thorium oxide sulfide (ThOS) (space group No. 129) was studied in ML-r2SCAN meta-GGA, where its electronic permittivity equals 6.6.

Within ML-r2SCAN with HSE06 band edges, the AlGaAs₂ (110)/LaZn₅ interface (remark: this method failed a lab check) is found to have an electron barrier of 0.8 eV.

The (110) surface of FeNiPt₃ (space group No. 15) was studied in ML-RPBE, where its adsorption energy of CO by RPBE equals -1.3 eV.

Within ML-r2SCAN meta-GGA, Sr3Zn2In3 (space group P-6m2) is found to have a plasma frequency of 3.6 eV.

La₀.₂₉Hf₀.₂₉Ta₀.₂₅Si₀.₁₇O₁.₉₈ glass was studied in ML-r2SCAN+rVV10 (remark: a learned potential made the glass), where its Young's modulus equals 94 GPa.

Within ML-r2SCAN+rVV10, Pt (001) deposited on α-MoB-structured MoB (110) (remark: this method failed a lab check) is found to have a work of separation of 4.5 J/m².

The (100) surface of LaRuBN (space group P4/nmm) was studied in ML-r2SCAN meta-GGA, where its work function equals 3.0 eV.

P₀.₅Si₀.₄Mg₀.₁O₂.₁₅ glass was studied in ML-r2SCAN with HSE06's shift (remark: a learned potential made the glass; this method failed a lab check), where its predicted Tauc gap equals 7.5 eV.